Properties predicted by machine learning for real and hypothetical materials (not first-principles results)

ML-r2SCAN+rVV10 run on amorphous hafnium silicon aluminum oxynitride (Si/(Hf+Si+Al) = 0.3, Al/(Hf+Si+Al) = 0.23, N/(N+O) = 0.5) (remark: a learned potential made the glass) finished: formation energy = -2.4 eV/atom
ML-r2SCAN+rVV10 run on amorphous Ga52Se48 (remark: a learned potential made the glass) finished: formation energy = -0.5 eV/atom
ML-DFT-r2SCAN run on amorphous Co0.47B0.4Fe0.13 (remark: a learned potential made the glass) finished: formation energy = 0.0 eV/atom
ML-r2SCAN+rVV10 run on amorphous Si0.57B0.32Mg0.11O1.73 (remark: a learned potential made the glass) finished: formation energy = -2.8 eV/atom
ML-r2SCAN+rVV10 run on amorphous S0.64In0.23Se0.07Ga0.06 (remark: a learned potential made the glass) finished: formation energy = -0.4 eV/atom
ML-r2SCAN+rVV10 run on amorphous Hf63Al24La13 oxynitride with 33% N (remark: a learned potential made the glass) finished: formation energy = -2.9 eV/atom
ML-r2SCAN+rVV10 run on amorphous GeTeSe (atomic ratio Ge:Te:Se = 41:43:16) (remark: a learned potential made the glass) finished: formation energy = 0.0 eV/atom
ML-r2SCAN+rVV10 run on amorphous Ge43Sb27S30 (remark: a learned potential made the glass) finished: formation energy = 0.0 eV/atom
ML-r2SCAN+rVV10 run on amorphous Ge0.39Al0.33In0.28O1.7 (remark: a learned potential made the glass) finished: formation energy = -2.2 eV/atom
ML-r2SCAN+rVV10 run on amorphous B0.9Fe0.07H0.03 (mass density 2.368 g cm⁻³) (remark: a learned potential made the glass) finished: formation energy = 0.2 eV/atom
ML-r2SCAN+rVV10 run on amorphous aluminum silicon lanthanum oxynitride (Si/(Al+Si+La) = 0.26, La/(Al+Si+La) = 0.03, N/(N+O) = 0.47) (remark: a learned potential made the glass) finished: formation energy = -2.2 eV/atom
ML-r2SCAN+rVV10 run on amorphous Nb0.52Mg0.24Ti0.18Ta0.06O2.05 (remark: a learned potential made the glass) finished: formation energy = -3.0 eV/atom
ML-r2SCAN+rVV10 run on amorphous Se0.43Sb0.41Ge0.16 (remark: a learned potential made the glass) finished: formation energy = -0.1 eV/atom
ML-r2SCAN+rVV10 run on amorphous Ge0.52Sb0.34Te0.14 (remark: a learned potential made the glass) finished: formation energy = 0.1 eV/atom
ML-r2SCAN+rVV10 run on amorphous Si57B31Al12 oxynitride with 19% N (remark: a learned potential made the glass) finished: formation energy = -2.4 eV/atom
ML-r2SCAN+rVV10 run on amorphous tin tantalum oxynitride (Ta/(Sn+Ta) = 0.09, N/(N+O) = 0.53) (remark: a learned potential made the glass) finished: formation energy = -1.0 eV/atom